ML-DFT-HSE06 predicts that a manganese atom occupying a tin lattice site (MnSn) in triclinic Na2H2SnS4 in P-1, no. 2 (remark: further charges may be stable) has a (+/0) thermodynamic transition level above the valence band edge of 0.43 eV.

ML-DFT-HSE06 gives a platinum antisite on the sodium site (PtNa) in orthorhombic PtNa2S2 in Cmc21, no. 36 (remark: further charges may be stable) a (+/0) thermodynamic transition level above the valence band edge of 0.81 eV.

ML-DFT-HSE06 gives a lanthanum atom occupying a mercury lattice site (LaHg) in rhombohedral CdHgTeSe in R3m, no. 160 (remark: further charges may be stable) a (+/0) thermodynamic transition level above the valence band edge of 0.38 eV.

ML-DD-RSH-CAM gives an arsenic monovacancy (VAs) in cubic Ca3As2 in Ia-3, no. 206 (remark: further charges may be stable) a (+/0) thermodynamic transition level above the valence band edge of 2.32 eV.

ML-DFT-HSE06 predicts that a nitrogen atom occupying an oxygen lattice site (NO) in trigonal Li2PtP6O18 in P3, no. 143 (remark: further charges may be stable) has a (+/0) thermodynamic transition level above the valence band edge of 0.14 eV.

ML-DFT-HSE06 gives a hydrogen interstitial (H_i) in trigonal WSeO in P-3m1, no. 164 (remark: further charges may be stable) a (+/0) thermodynamic transition level above the valence band edge of 1.22 eV.

ML-DFT-HSE06 gives a lanthanum atom occupying a calcium lattice site (LaCa) in rhombohedral CaCN2 in R-3m, no. 166 (remark: further charges may be stable) a (+/0) thermodynamic transition level above the valence band edge of 4.11 eV.

ML-DFT-HSE06 predicts that O vacancy in La7LuAsP7O32 in C2/c (remark: further charges may be stable) has a (+/0) thermodynamic transition level above the valence band edge of 2.42 eV.

ML-DFT-HSE06 predicts that an aluminum atom occupying a manganese lattice site (AlMn) in monoclinic Mn2Ca3SrO6 in P21, no. 4 (remark: further charges may be stable) has a (+/0) thermodynamic transition level above the valence band edge of 3.38 eV.

ML-r2SCAN+rVV10 with HSE06 band edges predicts that an arsenic antisite on the sulfur site (AsS) in orthorhombic AlAsS3 in Pnma, no. 62 (remark: further charges may be stable) has a (+/0) thermodynamic transition level above the valence band edge of 0.89 eV.

ML-DFT-HSE06 predicts that a nitrogen atom occupying an oxygen lattice site (NO) in monoclinic TaNa3O4 in C2/c, no. 15 (remark: further charges may be stable) has a (+/0) thermodynamic transition level above the valence band edge of 1.55 eV.

ML-DFT-HSE06 predicts that Nb vacancy in Nb2O5 in P21/m (remark: further charges may be stable) has a (+/0) thermodynamic transition level above the valence band edge of 1.11 eV.